ML estimates for real and hypothetical materials (not calculations).

TiPt3Pb4 in P1
functional: ML-r2SCAN meta-GGA
estimated E$_{gap}$: 0.00 eV

TlAuThTe$_3$ in Cmcm
functional: ML-r2SCAN+rVV10
estimated E$_{gap}$: 1.27 eV

Cs$_6$Y$_6$Hf$_9$MoO$_{33}$ in P1
functional: ML-r2SCAN+U+rVV10
estimated E$_{gap}$: 2.68 eV

Rb$_4$CoSi$_2$O$_7$ in P-1
functional: ML-r2SCAN+U
estimated E$_{gap}$: 3.36 eV